- BaCuUS4 in P21/m, (10-2) surface: ML-r²SCAN surface energy σ 0.41 J/m²
- monoclinic LiB<sub>5</sub>Pb<sub>2</sub>WO<sub>13</sub> in Cc: ML-r²SCAN electronic contribution to the dielectric constant 3.61
- Sr3YMn3C4 in P4/nmm, (114) surface: ML-r²SCAN surface energy σ 0.86 J/m²
- orthorhombic KFe<sub>2</sub>Se<sub>3</sub> in Cmcm, temperature: 300: ML-r²SCAN r2SCAN-BTE orientationally averaged lattice thermal conductivity at 300 K in the isotopically pure limit 0.66 W/m·K